At the ML-DFT (r2SCAN) level, aluminum tin oxide (AlSnO2) (P2_1/c, #14) shows an electron-phonon resistivity at 300 K of 17.3 micro-ohm cm. According to ML-r²SCAN+rVV10 with HSE06 band edges, the orthorhombic AlGaN2(100) [wurtzite (11-20)]/cubic Y3Al5O12(110) heterointerface has a hole barrier from AlGaN2 into Y3Al5O12 of 1.67 eV. According to ML-r²SCAN+rVV10, Rb8U3Bi2Te8Se6 (C2, #5) (remark: without LO-TO splitting) has a highest phonon wavenumber at q = 0 (without LO–TO splitting) of 193 cm^-1. At the ML-r²SCAN+rVV10 level, cesium barium tantalum phosphide (Cs5BaTaP4) (Iba2, #45) shows an E_f of -0.75 eV per atom. According to an ML model of a dielectric-dependent hybrid+SOC, the PbTiO3/Pb0.5Ba0.5ZrO3 heterojunction, (001) orientation, at the in-plane lattice constant of LaAl0.75Ga0.25O3 (remark: this method failed a lab check) has a hole barrier from PbTiO3 into Ba0.5Pb0.5ZrO3 of 0.39 eV. According to ML-DFT (r2SCAN), the (10-1) surface of Sr3La2Al3InB2 (Pm) has a workfunction of 2.70 eV. According to ML-r²SCAN+rVV10, lithium potassium aluminum antimonide (Li6K3AlSb4) (P6_3/mmc, #194) (at 300 K) has an isotopically pure κph of 1.60 W/(m K). At the ML-DFT (r2SCAN) level, the V_{In}^0 defect in lutetium indium sulfide (Lu2InS) (Cmcm, #63) (In-rich) shows a formation enthalpy of 2.15 eV.